ML estimates for possibly hypothetical materials (not first-principles results):

formula & space group & system & theory & remark & result \\
\hline
Ir3Sn & P63/mmc & - & ML-DFT (PBEsol) & - & electron-phonon resistivity at 300 K 44.0 uOhm cm \\
Fm-3m HfN(100) on R-3m Bi2Se3(0001) & - & - & ML-r2SCAN+rVV10 with HSE06 band edges & this method failed a lab check & n-SBH -0.94 eV \\
V$_{2}$GeGa$_{3}$ & Pmma & - & ML-r2SCAN, quasi-harmonic to first order & - & α$_{V}$/3 at room temperature (r2SCAN) 12.9 ppm/K \\
Co$_{3}$Mn$_{2}$O$_{8}$ & Imm2 & - & ML-HSE06 hybrid DFT & - & estimated bandgap energy 2.52 eV \\
Y$_{3}$PdO & Cmcm & - & ML-r2SCAN meta-GGA & - & estimated bandgap energy 0.00 eV \\
Sc$_{2}$CoGeO$_{6}$ & P2$_{1}$/c & - & ML-r2SCAN+U, without spin-orbit coupling, over all directions & - & electron effective mass m* 10.7 m0 \\
cubic YIr$_{2}$(111) on a monoclinic HgCdO$_{2}$(11-1) substrate & - & - & ML-r2SCAN+rVV10 & this method failed a lab check & separation work 3.62 J/m² \\
SrAg$_{4}$As$_{2}$ & R-3m & - & ML-r2SCAN meta-GGA & - & formation energy -0.37 eV/atom \\
Ca$_{15}$OsO$_{16}$ & Cmcm & - & ML-r2SCAN0 & without LO-TO splitting & ω$_{max}$(Γ) 566 cm⁻¹ \\
In$_{0.25}$Ga$_{0.75}$As$_{0.3125}$Sb$_{0.6875}$/Zn$_{0.125}$Mg$_{0.875}$S$_{0.3125}$Se$_{0.6875}$ on a (001) In$_{0.625}$Al$_{0.375}$As substrate & - & - & ML-HSE06 with spin–orbit coupling & this method failed a lab check & valence band discontinuity ΔE$_{v}$ (positive if higher in the first layer) 2.35 eV \\
Ge(SO$_{4}$)$_{2}$ (germanium(IV) sulfate) & C2/m & - & ML-r2SCAN+rVV10 & - & estimated bandgap energy 4.33 eV \\
Cs$_{2}$WO$_{4}$ (caesium tungstate) & C2/m & (20-1)-oriented surface & ML-r2SCAN meta-GGA & - & surface energy per unit area 0.18 J/m² \\
cubic TiC(100) on a tetragonal InGaAs$_{2}$(100) [zincblende (110)] substrate, fit 2 & - & - & ML-r2SCAN+rVV10 & this method failed a lab check & separation work 0.88 J/m² \\
a-ZrO$_{2}$ covered by BaLa & - & - & ML-r2SCAN meta-GGA & a learned potential made the glass & work of separation with slabs frozen at the interface geometry 3.13 J/m² \\
cubic MgTe$_{2}$(110) on top of cubic GaSb(110) & - & - & ML-r2SCAN+rVV10 with HSE06 band edges & - & valence band discontinuity ΔE$_{v}$ (positive if higher in the film) -0.94 eV \\
a-ZrO$_{2}$ covered by Bi$_{3}$Pd & - & - & ML-r2SCAN meta-GGA & a learned potential made the glass & work of separation with slabs frozen at the interface geometry 0.14 J/m² \\
Hf$_{4}$Sn$_{2}$N$_{3}$ & Cmcm & (131)-oriented surface & ML-r2SCAN meta-GGA & - & energy of adsorption of OH (r²SCAN meta-GGA) -1.97 eV \\
Ba$_{3}$SnTa$_{2}$O$_{9}$ & P-3m1 & (0001)-oriented surface & ML-r2SCAN meta-GGA & - & E$_{vac}$ − E$_{VBM}$ 3.84 eV \\
PbO2 & Fd-3m & (100) surface, from the bulk band edges & ML-HSE06 hybrid DFT & - & E$_{vac}$ − E$_{VBM}$ 8.17 eV \\
LaZrGe & I4/mmm & - & ML-r2SCAN meta-GGA & - & compression modulus 71 GPa \\
2L-NbCo$_{2}$S$_{2}$ & - & - & ML-r2SCAN+rVV10 & this method failed a lab check & interfacial work of separation 0.381 J/m² \\
MAX-phase Ti$_{2}$AlN(0001) contact on cubic BAs(110) & - & - & ML-r2SCAN+rVV10 with HSE06 band edges & this method failed a lab check & n-SBH 1.12 eV \\
In0.3125Al0.6875P/GaP on Si0.25Ge0.75(001) & - & - & ML-HSE06 with spin–orbit coupling & this method failed a lab check & valence band discontinuity ΔE$_{v}$ (positive if higher in the first layer) -0.50 eV \\
a-Hf$_{0.8}$Al$_{0.2}$O$_{1.9}$ on MoS$_{2}$ monolayer & - & - & ML-r2SCAN with hybrid band edges & a learned potential made the glass; this method failed a lab check & conduction-band offset ΔE$_{c}$ (insulator relative to the semiconductor) 2.36 eV \\